Estimates for ideal, clean interfaces

[ML-estimated r2SCAN+rVV10] Im-3m Mo(110) on an Amm2 BaTiO3(010) substrate (remark: this method failed a lab check: work of separation): work of separation = 1.78 J/m²
[ML-estimated r2SCAN+rVV10] Pm-3m RuAl(111) on an Im-3m Li(111) substrate: work of separation = 3.01 J/m²